ML-r2SCAN+rVV10 predicts that the rubidium mercury bromide RbHg$_3$Br$_7$ in C2/m has a hole mass of 2.06 m_e. ML-r2SCAN gives LaPO4 in C2221 a hole mass of 3.07 m_e. ML-r2SCAN+rVV10 predicts that Ba$_4$Se$_3$S in P$\bar{4}$2$_1$c has a hole mass of 1.05 m_e. ML-r2SCAN gives Fe$_3$AlBe$_8$CaN$_{10}$ in I4/mmm a hole mass of 2.18 m_e.